FeAgAl2 (Pmmn) by ML-r²SCAN -> plasma frequency 3.3 eV